# Predictions of a model fitted to DFT for real and hypothetical materials

We ran ML-r2SCAN+rVV10 on the (0001) surface of TiTeS (space group P3m1, #156) and found that its γ_surf is 0.17 J m⁻².

We ran ML-r2SCAN with HSE06 band edges on antisite Ge on the Mg sublattice in CaMg3GeN4 (space group I4_1/a, #88) (remark: further charges may be stable) and found that its (+/0) charge transition level above the VBM is 2.65 eV.

We ran ML-r2SCAN+rVV10 on Na3Tm2InSe6 (space group C2/m, #12) and found that its formation energy from the elements is -1.64 eV/atom.

We ran ML-r2SCAN+rVV10 with HSE06 band edges on rhombohedral CuGaO2(01-12) contacted by hexagonal WC(10-10) (remark: this method failed a lab check) and found that its Schottky barrier to the conduction band is 1.32 eV.